These calculated values have been blurred a little, so none is exact

We ran approximate hybrid DFT (HSE06) on F on O's site next to W on In's site in InGaZnO4 (P2/m) (an ordered alloy) (remark: F_O–W_In(+4) may not be converged; W_In(+3) may not be converged) and found that its complex binding energy (energy cost of separating the pair) for F_{O}^+1 + W_{In}^+3 ⇌ (F_{O}-W_{In})^+4 is -0.78 eV.
We ran approximate hybrid DFT (HSE06) on Mg on Hf's site next to Nb on Hf's site in monoclinic HfO2 (P21/c) and found that its complex binding energy (energy cost of separating the pair) for neutral defects is 3.07 eV.
When a Mg_{Al}-Zn_{Al} pair in corundum (alumina) is calculated with approximate hybrid DFT (HSE06), the complex binding energy (energy cost of separating the pair) for Mg_{Al}^0 + Zn_{Al}^+1 ⇌ (Mg_{Al}-Zn_{Al})^+1 is -0.15 eV.
We ran approximate hybrid DFT (HSE06) on a La_{Ca}-V_{F} pair in fluorite calcium fluoride and found that its complex binding energy (energy cost of separating the pair) for La_{Ca}^0 + V_{F}^-1 ⇌ (La_{Ca}-V_{F})^-1 is 0.57 eV.
We ran approximate hybrid DFT (HSE06) on a Ge_{In}-Zn_{In} pair in bixbyite indium oxide (#206) and found that its complex binding energy (energy cost of separating the pair) for neutral defects is 2.55 eV.
When a C_{O}-Mg_{Ga} pair in beta-gallium oxide is calculated with approximate hybrid DFT (HSE06) (remark: the host may rearrange around C_O–Mg_Ga(+3)), the E(+3/+2) - E_VBM is 2.22 eV.
When a F_{O}-Ge_{Si} pair in α-quartz silica is calculated with approximate hybrid DFT (HSE06), the complex binding energy (energy cost of separating the pair) for F_{O}^+1 + Ge_{Si}^0 ⇌ (F_{O}-Ge_{Si})^+1 is 0.12 eV.
We ran approximate hybrid DFT (HSE06) on a B_{C}-Sn_{C} pair in diamond (carbon) and found that its E(+1/0) - E_VBM is 0.53 eV.